Predictions of a model fitted to DFT for materials that may not exist (not calculations):

ML-r2SCAN gives Ba₃IrIn [#14] a cohesion energy of 3.5 eV/atom.

ML-r2SCAN gives Rh₄Ga₂Si [#123] a cohesion energy of 5.3 eV/atom.

ML-r2SCAN gives TiMo₂Mg [#216] a cohesion energy of 4.4 eV/atom.

ML-r2SCAN predicts that Eu7HfW12O48 [P1] has a cohesion energy of 6.4 eV/atom.